We used a machine-learned model to estimate what the named method would give for every value below; these are not calculations or measurements. Some random noise has been added.

The predicted film-substrate work of separation (including relaxation, with the impurity remaining on the surface where it is more stable) for La(111) on CaF2(110) (fluorite type) with H at a coverage of 1 ML where the two meet (remark: this method failed a lab check: a work of adhesion's change between two substrates), using surrogate r²SCAN+rVV10, is 0.96 J m-2.
[surrogate r2SCAN] The impurity-modified work of separation for a layer of Au(001) on a substrate of IrO2(110) (rutile type) with S impurities at 6.3e14 cm⁻² sandwiched between them (remark: not checked against measurements) is 0.57 J m-2.
Result for YB6(111) (calcium hexaboride type) covered first with 6.9e14 O atoms per square centimetre and then with Ag(111) (remark: not checked against measurements), surrogate r2SCAN level, work of separation (relaxed separated slabs minus the joined interface, per unit area, with the impurity on its preferred side): about 0.1 J m-2.
The table lists the surrogate r2SCAN interfacial work of separation for Ag(001) deposited over 0.45 ML of N on Ta-ended Ta2AlC(0001) (211 MAX type) (remark: not checked against measurements) as 1.5 J m-2.
At the surrogate r2SCAN level, the impurity-modified work of separation for a layer of Cu(001) on a substrate of ZnO(10-10) (wurtzite type) with 5.0e14 atoms/cm² of B sandwiched between them (remark: not checked against measurements) is 2.1 J m-2.
Turning to TiN(001) bonded to MgO(110) (rock salt type) with 12.1 atoms of H per square nanometre in between (remark: this method failed a lab check: a work of adhesion's change between two substrates), the surrogate r²SCAN+rVV10 interfacial work of separation amounts to about 0.54 J m-2.
Note on the Al(001)/HfC(110) (rock salt type) interface after the addition of N at a dose of 7.7e14 cm^-2 (remark: not checked against measurements): work of separation (relaxed separated slabs minus the joined interface, per unit area, with the impurity on its preferred side) with surrogate r2SCAN is 2.7 J m-2.
Note on an interface holding 1.2e15 P atoms per square centimetre between Cu(111) and Ti2N(111) (anti-rutile type) (remark: this method has passed no lab check, and failed one on pairs that react): relaxed separation energy per unit area with surrogate r²SCAN+rVV10 is 1.7 J m-2.
We consider VB(111) (CrB type) coated with Sc(0001), with an amount of O equivalent to 1.22 ML at the boundary (remark: this method has passed no lab check, and failed one on pairs that react), for which the surrogate r²SCAN+rVV10 work of separation (relaxed, with the impurity staying on whichever surface gives the lower energy) is about 2.57 J m-2.
Our surrogate r2SCAN estimate of the work of separation after relaxation for Ga2O3(0001) (corundum structure) coated with Ni(111), with 1/4 ML of B at the boundary (remark: not checked against measurements) is 2.9 J m-2.
System: the Co(0001)/Y2SiO5(001) (X2 oxyorthosilicate type) stack with an amount of F equivalent to 1/3 ML between the layers (remark: not checked against measurements); functional: surrogate r2SCAN; relaxed work of separation (cost per unit area of detaching the film, with the impurity on the more favourable face): about 1.3 J m-2.
